{"compound": "La4Co4B3Sb8Ru", "space_group": "No. 119", "method": "ML-r2SCAN", "TD [K]": 328}
{"compound": "Sc3MoRu4", "space_group": "I4/mmm", "method": "ML-r2SCAN", "TD [K]": 435}
{"compound": "Pa2Cd2O7", "space_group": "No. 2", "method": "ML-r2SCAN", "TD [K]": 312}
{"compound": "W11Pt7Ru11Pd7Ir7", "space_group": "No. 71", "method": "ML-r2SCAN", "TD [K]": 393}
{"compound": "Zr5Pd2", "space_group": "P63/mmc", "method": "ML-r2SCAN", "TD [K]": 248}
{"compound": "CuB2Ir12Au", "space_group": "No. 123", "method": "ML-r2SCAN", "TD [K]": 365}
{"compound": "TiNb3O", "space_group": "No. 63", "method": "ML-r2SCAN", "TD [K]": 443}
{"compound": "AlGa3Ti", "space_group": "No. 63", "method": "ML-r2SCAN", "TD [K]": 429}